Learned estimates of DFT results for known or invented materials (not first-principles results).

compound	symmetry	system	theory	remark	result
strontium orthosilicate	P2<sub>1</sub>/c	Li<sub>Sr</sub>, in the growth environment that most promotes this defect	ML-r2SCAN with HSE06 band edges	further charges may be stable	defect formation energy at mid-gap -0.27 eV
amorphous Ge<sub>0.24</sub>Sb<sub>0.6</sub>S<sub>0.16</sub>	-	-	ML-r2SCAN with HSE06's shift	a learned potential made the glass; this method failed a lab check	predicted E<sub>Tauc</sub> 0.27 eV
InGaSb (In fraction 0.1875)/In<sub>0.75</sub>Al<sub>0.25</sub>As<sub>0.5</sub>Sb<sub>0.5</sub> heterostructure (substrate: In<sub>0.25</sub>Al<sub>0.75</sub>Sb(001))	-	-	ML-HSE06 + spin-orbit coupling	this method failed a lab check	conduction band discontinuity ΔE<sub>c</sub> (positive if higher in In<sub>0.75</sub>Al<sub>0.25</sub>As<sub>0.5</sub>Sb<sub>0.5</sub>) -0.12 eV
amorphous In<sub>0.94</sub>Zn<sub>0.03</sub>Al<sub>0.03</sub>O<sub>1.49</sub>	-	-	ML-r2SCAN	a learned potential made the glass	ε<sub>s</sub> 15.8
1L-GaSe contacted by NbSe<sub>2</sub>	-	-	ML-r2SCAN+rVV10	-	unrelaxed work of separation W<sub>sep</sub> 0.26 J/m2
(100)-oriented intermetallic LaMg<sub>11</sub>Pt surface	C2/m	-	ML-r2SCAN	-	WF 3.47 eV
Li2AcInSe4	Ama2	-	ML-r2SCAN and r2SCAN+rVV10	-	high-frequency dielectric constant 5.63
Ca<sub>3</sub>Fe<sub>3</sub>Cl<sub>4</sub>O<sub>6</sub>F<sub>2</sub>	P2<sub>1</sub>2<sub>1</sub>2<sub>1</sub>	-	ML-r2SCAN+U	-	conduction-band effective mass 9.4 mₑ